In9B [P-3m1], (10-12) surface by ML-LDA → surface energy σ 0.50 J m⁻²